Surrogate-model predictions

h-BN (P6_3/mmc, no. 194), interstitial C next to substitutional Ca on the B site (C_i–Ca_B) by surrogate HSE (remark: shallow levels aren't counted) -> transition level ε(-/3-) measured from the VBM 5.03 eV
baddeleyite (ZrO2), substitutional Fe on the Zr site next to substitutional As on the Zr site (FeZr–AsZr) by estimated HSE (remark: shallow levels aren't counted) -> transition level ε(0/-) measured from the VBM 3.08 eV
monoclinic HfO2 (P2_1/c, no. 14), interstitial Na next to substitutional Ba on the Hf site (Na_i–Ba_Hf) by ML-estimated HSE (remark: shallow levels aren't counted) -> transition level ε(+/-) measured from the VBM 1.39 eV
InP, substitutional Mg on the In site next to substitutional Fe on the In site (MgIn–FeIn) by ML-estimated HSE (remark: shallow levels aren't counted) -> transition level ε(0/-) measured from the VBM 0.19 eV
4H-SiC (P6_3mc, no. 186), substitutional Ti on the Si site next to substitutional Se on the C site (TiSi–SeC) by estimated HSE (remark: shallow levels aren't counted) -> transition level ε(+/0) measured from the VBM 2.6 eV
beta-Si3N4, substitutional P on the N site next to substitutional C on the N site (PN–CN) by ML-predicted HSE (remark: shallow levels aren't counted) -> transition level ε(3+/2+) measured from the VBM 0.26 eV
C (Fd-3m, no. 227), interstitial Li next to Sn at a substitutional site (Li_i–Sn_C) by surrogate HSE (remark: shallow levels aren't counted) -> transition level ε(0/-) measured from the VBM 4.04 eV
GaN, interstitial N next to substitutional Sr on the Ga site (N_i–Sr_Ga) by ML-predicted HSE (remark: shallow levels aren't counted) -> transition level ε(2+/+) measured from the VBM 0.92 eV
MgO (Fm-3m), Te on O's site next to interstitial Be by estimated HSE (remark: shallow levels aren't counted) -> transition level ε(4+/2+) measured from the VBM 0.73 eV
ordered Hf0.5Zr0.5O2 (Pc, no. 7), missing Hf atom next to substitutional In on the Zr site (VHf–InZr), modeled as an ordered alloy by ML-predicted HSE (remark: shallow levels aren't counted) -> transition level ε(3-/5-) measured from the VBM 2.16 eV
Si, interstitial Fe next to interstitial Cu (Fe_i–Cu_i) by ML-HSE (remark: shallow levels aren't counted) -> transition level ε(2+/+) measured from the VBM 0.29 eV
AlN, interstitial Fe next to substitutional Ge on the Al site (Fe_i–Ge_Al) by ML-estimated HSE (remark: shallow levels aren't counted) -> transition level ε(2+/+) measured from the VBM 2.69 eV
Ge, interstitial O next to O at a substitutional site (O_i–O_Ge) by estimated HSE (remark: shallow levels aren't counted) -> transition level ε(+/0) measured from the VBM 0.16 eV
bixbyite In2O3, substitutional Cl on the O site next to substitutional Ca on the In site (ClO–CaIn) by estimated HSE (remark: shallow levels aren't counted) -> transition level ε(+/0) measured from the VBM 0.33 eV
α-Al2O3 (R-3c), Ti on Al's site next to W on Al's site by estimated HSE (remark: shallow levels aren't counted) -> transition level ε(+/0) measured from the VBM 5.01 eV
monoclinic Ga2O3, interstitial Ga next to interstitial Cr (Ga_i–Cr_i) by ML-HSE (remark: shallow levels aren't counted) -> transition level ε(5+/4+) measured from the VBM 2.21 eV
ZnO, interstitial Mn next to interstitial H (Mn_i–H_i) by ML-estimated HSE (remark: shallow levels aren't counted) -> transition level ε(4+/3+) measured from the VBM 0.21 eV
InGaZnO4 (P2/m, no. 10), substitutional Si on the Zn site next to substitutional Nb on the Zn site (SiZn–NbZn), modeled as an ordered alloy by surrogate HSE (remark: shallow levels aren't counted) -> transition level ε(5+/4+) measured from the VBM 1.74 eV
GaAs, interstitial C next to substitutional Zn on the Ga site (C_i–Zn_Ga) by surrogate HSE (remark: shallow levels aren't counted) -> transition level ε(+/0) measured from the VBM 0.43 eV
GaSb, interstitial H next to substitutional Te on the Sb site (H_i–Te_Sb) by ML-estimated HSE (remark: shallow levels aren't counted) -> transition level ε(2+/0) measured from the VBM 0.05 eV
rutile (TiO2), substitutional As on the Ti site next to substitutional Al on the Ti site (AsTi–AlTi) by estimated HSE (remark: shallow levels aren't counted) -> transition level ε(0/2-) measured from the VBM 2.8 eV
sinoite (Si2N2O), substitutional Nb on the Si site next to substitutional C on the N site (NbSi–CN) by ML-estimated HSE (remark: shallow levels aren't counted) -> transition level ε(-/2-) measured from the VBM 5.36 eV
cubic Y2O3 (Ia-3), interstitial H next to interstitial Mn by surrogate HSE (remark: shallow levels aren't counted) -> transition level ε(5+/4+) measured from the VBM 0.43 eV
low quartz (SiO2), interstitial F next to substitutional Sc on the Si site (F_i–Sc_Si) by ML-predicted HSE (remark: shallow levels aren't counted) -> transition level ε(0/-) measured from the VBM 2.11 eV
cassiterite (SnO2), interstitial Cu next to substitutional Cd on the Sn site (Cu_i–Cd_Sn) by ML-predicted HSE (remark: shallow levels aren't counted) -> transition level ε(0/-) measured from the VBM 2.53 eV